Properties predicted by machine learning for real and hypothetical materials

When Cs2HfBr5I [I4mm] is calculated with ML-r2SCAN+rVV10 shifted to the HSE06 gap, the onset of direct absorption at 10 per μm is 4.08 eV. When SrNNbO6 [P-31c] is calculated with ML-r2SCAN shifted to the HSE06 gap, the onset of direct absorption at 10 per μm is 4.79 eV. When Zr7GeMo16O64 [C2/m] is calculated with ML-r2SCAN shifted to the HSE06 gap, the onset of direct absorption at 10 per μm is 4.98 eV. We ran ML-r2SCAN shifted to the HSE06 gap on Fr3MgB13H15I [P-1] and found that its onset of direct absorption at 10 per μm is 6.05 eV. We ran ML-r2SCAN shifted to the HSE06 gap on KHf2(PO4)3 [Cmcm] and found that its onset of direct absorption at 10 per μm is 7.55 eV. We ran ML-r2SCAN+rVV10 shifted to the HSE06 gap on KInSnI6 [P312] and found that its onset of direct absorption at 10 per μm is 2.84 eV. When Rb3SeS2 [P321] is calculated with ML-r2SCAN+rVV10 shifted to the HSE06 gap, the onset of direct absorption at 10 per μm is 4.01 eV. When LiSbMnF6 [P42nm] is calculated with ML-r2SCAN shifted to the HSE06 gap, the onset of direct absorption at 10 per μm is 5.22 eV. We ran ML-r2SCAN+rVV10 shifted to the HSE06 gap on InSb2Se4Cl [C2/m] and found that its onset of direct absorption at 10 per μm is 2.22 eV. When RbLiLa2Mo4O16 [C2/c] is calculated with ML-r2SCAN shifted to the HSE06 gap, the onset of direct absorption at 10 per μm is 5.31 eV. When Rb3La2AcS6 [C2/m] is calculated with ML-r2SCAN+rVV10 shifted to the HSE06 gap, the onset of direct absorption at 10 per μm is 3.93 eV. We ran ML-r2SCAN shifted to the HSE06 gap on Ag2BAsS4 [Pmn21] and found that its onset of direct absorption at 10 per μm is 2.39 eV. We ran ML-r2SCAN+rVV10 shifted to the HSE06 gap on RbY2In2SbS11 [Cm] and found that its onset of direct absorption at 10 per μm is 3.19 eV. We ran ML-r2SCAN+rVV10 shifted to the HSE06 gap on AgCuReCl6 [R-3] and found that its onset of direct absorption at 10 per μm is 2.24 eV. We ran ML-r2SCAN shifted to the HSE06 gap on Au(CH3ON)2(HCO2)3 [C2] and found that its onset of direct absorption at 10 per μm is 4.54 eV. We ran ML-r2SCAN+rVV10 shifted to the HSE06 gap on Cs3SF [P4/mbm] and found that its onset of direct absorption at 10 per μm is 4.02 eV. When CsNa2AlO3 [C2/m] is calculated with ML-r2SCAN shifted to the HSE06 gap, the onset of direct absorption at 10 per μm is 6.06 eV. When BaThBiSeBr6O [P1] is calculated with ML-r2SCAN+rVV10 shifted to the HSE06 gap, the onset of direct absorption at 10 per μm is 3.54 eV. When Mg2CrV3O8 [R-3] is calculated with ML-r2SCAN+U shifted to the HSE06 gap, the onset of direct absorption at 10 per μm is 3.20 eV. When Fr5Pa3Ta2O15 [C2/c] is calculated with ML-r2SCAN shifted to the HSE06 gap, the onset of direct absorption at 10 per μm is 5.35 eV. When K2HgSn3S8 [P212121] is calculated with ML-r2SCAN+rVV10 shifted to the HSE06 gap, the onset of direct absorption at 10 per μm is 3.37 eV. We ran ML-r2SCAN shifted to the HSE06 gap on Li6Lu2Zr3Sc4S18 [C2/m] and found that its onset of direct absorption at 10 per μm is 3.09 eV. We ran ML-r2SCAN+rVV10 shifted to the HSE06 gap on K2PtIBr3 [Amm2] and found that its onset of direct absorption at 10 per μm is 4.13 eV. When LiLa4RhO8 [Cmmm] is calculated with ML-r2SCAN shifted to the HSE06 gap, the onset of direct absorption at 10 per μm is 3.61 eV.